Rough figures, taken from calculations and perturbed at random

{"formula": "corundum (Al₂O₃)", "case": "Ge_Al–V_Al pair", "xc": "approximate HSE", "remark": "Ge_Al–v_Al(-4) may not be converged; Ge_Al–v_Al can rearrange into a lower defect", "ε(4-/2-) − Ev [eV]": 6.78}